Machine-learning estimates, not calculations

surrogate r2SCAN+rVV10 run on film of Zr5Si3(0001) on YGa2(11-20) finished: work of separation = 2.86 J/m²
surrogate r2SCAN+rVV10 run on film of SrCl2(110) on Ba2BiSbO6(10-14) finished: work of separation = 0.82 J/m²